Estimated by a model fitted to DFT

* Pt (001)/NiGe (011) stack: ML-estimated r²SCAN+rVV10 (remark: this method has passed no lab check, and failed one on pairs that react) W_sep 3.7 J m-2